Surrogate-model predictions

According to estimated HSE06, an Ag–Li defect pair (Ag_{Si}–Liᵢ) in diamond cubic silicon has a pairing energy (energy cost of separating the pair) for (Ag_{Si}–Liᵢ)[−1] from Ag_{Si}[−2] + Liᵢ[+1] of 1.2 eV.

At the surrogate HSE06 level, a Mg–P defect pair (Mg_{Hf}–P_{O}) in monoclinic hafnia shows a pairing energy (energy cost of separating the pair) for neutral defects of 4.32 eV.

According to ML-estimated HSE06, Mg on Ga's site next to interstitial Cl in wurtzite GaN (P63mc) has a pairing energy (energy cost of separating the pair) for (Mg_{Ga}–Clᵢ)[−2] from Mg_{Ga}[−1] + Clᵢ[−1] of 0.17 eV.

According to estimated r²SCAN, migration of the K interstitial in zirconium dioxide (#137) (tetragonal, q = +1) has a migration barrier of 1.49 eV.

At the surrogate HSE06 level, a Sn–vacancy defect pair (Sn_{Si}–V_{Si}) in alpha-quartz silicon dioxide (#154) (remark: shallow levels aren't counted) shows a (0/−1) CTL above the VBM of 3.19 eV.

At the surrogate HSE06 level, a Zr–Cu defect pair (Zr_{Si}–Cuᵢ) in hafnium orthosilicate (#141) shows a pairing energy (energy cost of separating the pair) for (Zr_{Si}–Cuᵢ)[+1] from Zr_{Si}[0] + Cuᵢ[+1] of 0.35 eV.

At the estimated HSE06 level, a Be–Ta defect pair (Be_{In}–Ta_{In}) in bixbyite indium(III) oxide (#206) (remark: shallow levels aren't counted) shows a (+2/+1) CTL above the VBM of 0.5 eV.

At the ML-predicted HSE06 level, Lu on C's site next to a vacancy of Si in 4H-SiC (P63mc) shows a pairing energy (energy cost of separating the pair) for neutral defects of 5.89 eV.

According to ML-HSE06, a C–O defect pair (C_{F}–O_{F}) in fluorite calcium fluoride (remark: shallow levels aren't counted) has a (+5/+4) CTL below the CBM of 8.65 eV.

According to ML-r²SCAN, migration of the vanadium interstitial in stannous oxide (#129) (tetragonal, q = 0) has a migration barrier of 0.87 eV.

At the ML-predicted HSE06 level, a Si–vacancy defect pair (Si_{Ti}–V_{Ti}) in rutile titania shows a pairing energy (energy cost of separating the pair) for (Si_{Ti}–V_{Ti})[0] from Si_{Ti}[0] + V_{Ti}[0] of 0.31 eV.

At the ML-predicted r²SCAN level, migration of the In interstitial in disilicon dinitride oxide (#36) (orthorhombic, q = +3) shows a migration barrier of 0.98 eV.

According to ML-HSE06, a Ge–S defect pair (Ge_{Zn}–S_{O}) in zincite (zinc(II) oxide) (remark: shallow levels aren't counted) has a (+1/0) CTL above the VBM of 2.37 eV.

According to surrogate r²SCAN, migration of the Hf interstitial in gallium(III) arsenide (#216) (zinc-blende, q = +4) has a migration barrier of 2.02 eV.

According to ML-HSE06, a Mg–Sn defect pair (Mg_{W}–Sn_{W}) in 2H-tungsten diselenide (remark: shallow levels aren't counted) has a (0/−1) CTL above the VBM of 0.41 eV.

At the surrogate HSE06 level, a F–Ge defect pair (F_{C}–Ge_{C}) in diamond (carbon) shows a pairing energy (energy cost of separating the pair) for (F_{C}–Ge_{C})[−2] from F_{C}[−2] + Ge_{C}[0] of 3.34 eV.

According to ML-estimated HSE06, Re on Si's site next to Sb on Ge's site in zinc-blende SiGe (F-43m) (an ordered alloy) has a pairing energy (energy cost of separating the pair) for Fermi energy at mid-gap of 0.24 eV.

At the ML-HSE06 level, In on Ga's site next to interstitial Mn in zinc-blende GaSb (F-43m) shows a pairing energy (energy cost of separating the pair) for Fermi energy at the conduction band edge of 0.1 eV.

At the ML-estimated HSE06 level, B on N's site next to La on B's site in BN (F-43m) shows a pairing energy (energy cost of separating the pair) for (B_{N}–La_{B})[+2] from B_{N}[+1] + La_{B}[+1] of 2.83 eV.

According to ML-predicted HSE06, a Ca–Li defect pair (Ca_{Al}–Liᵢ) in wurtzite aluminum nitride (#186) (remark: shallow levels aren't counted) has a (+2/+1) CTL above the VBM of 0.04 eV.

According to surrogate HSE06, a P–Sn defect pair (P_{B}–Sn_{B}) in cubic boron arsenide has a pairing energy (energy cost of separating the pair) for (P_{B}–Sn_{B})[+3] from P_{B}[+2] + Sn_{B}[+1] of -0.96 eV.

According to ML-estimated r²SCAN, Ta-vacancy-assisted migration of Ta-site H in tantalum metal (#229) (bcc) has a migration barrier of 0.81 eV.

At the ML-HSE06 level, a Cl–Ti defect pair (Cl_{O}–Ti_{Ge}) in quartz-type germania shows a pairing energy (energy cost of separating the pair) for (Cl_{O}–Ti_{Ge})[+1] from Cl_{O}[+1] + Ti_{Ge}[0] of 0.25 eV.

According to estimated HSE06, migration of the Mo interstitial in zinc(II) selenide (#216) (zinc-blende, q = +3) has a migration barrier of 1.41 eV.

According to estimated HSE06, a Sn–H defect pair (Sn_{Cd}–Hᵢ) in zinc blende cadmium telluride has a pairing energy (energy cost of separating the pair) for (Sn_{Cd}–Hᵢ)[+3] from Sn_{Cd}[+2] + Hᵢ[+1] of -0.53 eV.

According to estimated HSE06, C migration by the interstitial mechanism in Ga2O3 (C2/m) (β-phase, charge +2) has a migration barrier of 1.34 eV.

At the ML-HSE06 level, migration of the Ti interstitial in zinc telluride (#216) (zinc-blende, q = +4) shows a migration barrier of 1.57 eV.

At the surrogate HSE06 level, a Mg–Zr defect pair (Mg_{Zn}–Zr_{Zn}) in zinc blende ZnS (remark: shallow levels aren't counted) shows a (+2/0) CTL above the VBM of 2.28 eV.

At the ML-estimated HSE06 level, a Cu–Mg defect pair (Cu_{Al}–Mg_{Al}) in alpha-aluminum oxide shows a pairing energy (energy cost of separating the pair) for neutral defects of 0.58 eV.

According to ML-estimated HSE06, a Ga–K defect pair (Ga_{P}–Kᵢ) in cubic indium(III) phosphide (#216) has a pairing energy (energy cost of separating the pair) for (Ga_{P}–Kᵢ)[−1] from Ga_{P}[−2] + Kᵢ[+1] of 0.78 eV.

At the estimated HSE06 level, B on La's site next to interstitial C in rhombohedral LaAlO3 (R-3c) (remark: shallow levels aren't counted) shows a (−1/−2) CTL above the VBM of 4.06 eV.

According to surrogate r²SCAN, migration of the As interstitial in tungsten disulphide (#194) (bulk 2H, q = -1) has a migration barrier of 1.04 eV.